Output of a DFT surrogate for possibly hypothetical materials (not first-principles results)

ML-DFT-r2SCAN gives ordered Cu2In0.5Ga2.5 (#123) a G of 19.5 GPa.
ML-DFT (LDA) predicts that ordered HgTe0.5S0.5 (#12) has a G of 11.4 GPa.
ML-DFT-r2SCAN gives Ta4CAs3 (P63/mmc) a G of 133 GPa.
ML-DFT-r2SCAN gives Mn3AlCuBiPd7 (Cmmm) a G of 41.7 GPa.